Rough figures, taken from calculations and perturbed at random.

The approximate HSE06 binding energy (positive if they attract) (between neutral defects) for antimony on a lattice site next to antimony on a lattice site in diamond-cubic Ge is about -0.4 eV.
This section concerns B on C's site next to interstitial H in C (Fd-3m), whose binding energy (positive if they attract) (between neutral defects) in approximate HSE06 is 4.1 eV.
Evaluating the binding energy (positive if they attract) (between neutral defects) for germanium on the indium site next to the hydrogen interstitial in cubic In2O3 with approximate HSE06 gives -0.1 eV.
Based on approximate HSE06, the binding energy (positive if they attract) (between neutral defects) for F on O's site next to N on O's site in rutile SnO2 (P42/mnm) is estimated at 1.17 eV.
Approximate HSE06 | Mn on Ga's site next to P on N's site in wurtzite GaN (P63mc) | binding energy (positive if they attract) (between neutral defects) | 0.5 eV
The binding energy (positive if they attract) (between neutral defects) obtained with approximate HSE06 for gallium on the magnesium site next to nitrogen on the oxygen site in MgO (Fm-3m) is 4.4 eV.
